# Surrogate-model predictions for possibly hypothetical materials (not first-principles results)

At the ML-DFT-r2SCAN level, CeRaSeO₆ [No. 3] shows a valence-band hole effective mass of 5.3 m₀.

According to ML-DFT-r2SCAN, Y₃O₄At [No. 123] has an elastic shear modulus of 35.8 GPa.

At the ML-r²SCAN+rVV10 level, the Rh (110)/MoTe₂ monolayer junction shows an ideal work of separation (unrelaxed) of 1.76 J m-2.

At the ML model of a dielectric-dependent hybrid + spin-orbit coupling level, the Ca₀.₅Pb₀.₅Zr₀.₂₅Ti₀.₇₅O₃/PbZrO₃ heterojunction, strained to SrHfO₃ (001) (remark: this method failed a lab check) shows a valence band discontinuity ΔEv (positive if higher in Ca₀.₅Pb₀.₅Zr₀.₂₅Ti₀.₇₅O₃) of 0.25 eV.

At the ML-r²SCAN+U level, PaCr₂Li₂O₇ [No. 8] shows a conduction-band effective mass of 7.9 m₀.

At the ML-DFT-r2SCAN level, NpCr₂Na₂S₆ [No. 12] shows an estimated bandgap energy of 1.13 eV.

According to ML-DFT-r2SCAN, La₂NiB₄Rh [No. 12] has a resistivity ρ at 300 K of 72 uOhm cm.

At the ML-DFT-r2SCAN level, MnNbB [No. 51] shows an ωp of 2.59 eV.